Output of a DFT surrogate for known or invented materials

[ML-r2SCAN+rVV10] B2 VTc(100) on cubic LaSn3(100) (remark: this method failed a lab check): work of separation per unit area = 3.48 J/m^2